These calculated values have been blurred a little, so none is exact

Task: estimate the approximate HSE06 result for Ta on Hf's site next to interstitial O in Hf0.5Zr0.5O2 in hafnia's polar orthorhombic form, with Hf and Zr in alternate (001) planes (remark: the host may rearrange around Ta_Hf–O_i(+3); the host may rearrange around O_i(+2)).
Answer: complex binding energy with E_F at the host's own trapped hole's level -0.09 eV

Q: What does approximate HSE06 give for Sr substituting for Hf in polar orthorhombic HfO2 (remark: the host may rearrange around Sr_Hf(+2); the host may rearrange around Sr_Hf(+1))?
A: The energy of the +2/+1 transition above the valence band top is 0.25 eV.